TaN(10$\bar{1}$1) (P$\bar{6}$m2) deposited on W(100) (Im$\bar{3}$m) / ML-r²SCAN+rVV10 (remark: this method failed a lab check) / work of separation 6.2 J/m²
AuZn(110) (Pm$\bar{3}$m) deposited on Pb(111) (Fm$\bar{3}$m), coincidence cell 3 / ML-r²SCAN+rVV10 (remark: this method failed a lab check) / work of separation 1.4 J/m²
Fm-3m ZrB12(111) on C2/c LaNbO4(22-1) / ML-r²SCAN+rVV10 (remark: this method failed a lab check) / work of separation 2.0 J/m²
Sn(100) (I4$_1$/amd) deposited on Bi$_4$Se$_3$(0001) (R$\bar{3}$m) / ML-r²SCAN+rVV10 (remark: this method failed a lab check) / work of separation 0.5 J/m²
LaS(100) (Fm$\bar{3}$m) deposited on HfS$_2$(0001) (P$\bar{3}$m1) / ML-r²SCAN+rVV10 (remark: this method failed a lab check) / work of separation 1.2 J/m²
YOF(0001) (R$\bar{3}$m) deposited on GaPO$_4$(0001) (P3$_1$21) / ML-r²SCAN+rVV10 (remark: this method failed a lab check) / work of separation 1.1 J/m²
Sn(110) (I4$_1$/amd) deposited on CaPtF$_6$(01$\bar{1}$2) (R$\bar{3}$) / ML-r²SCAN+rVV10 (remark: this method failed a lab check) / work of separation 0.8 J/m²
P63/mcm Y5Ge3(0001) on I4/mmm SnF4(001) / ML-r²SCAN+rVV10 (remark: this method failed a lab check) / work of separation 4.8 J/m²
P63/mmc ZrNi3(0001) on R-3c GaF3(01-12) / ML-r²SCAN+rVV10 (remark: this method failed a lab check) / work of separation 1.5 J/m²
Im-3m Na(110) on I4/mcm Co2B(211) / ML-r²SCAN+rVV10 (remark: this method failed a lab check) / work of separation 1.6 J/m²
Fm-3m ThP(100) on Pnma MoO3(100) / ML-r²SCAN+rVV10 (remark: this method failed a lab check) / work of separation 2.3 J/m²
P4/mmm MnIr(110) on R-3m Th3N4(0001) / ML-r²SCAN+rVV10 (remark: this method failed a lab check) / work of separation 2.3 J/m²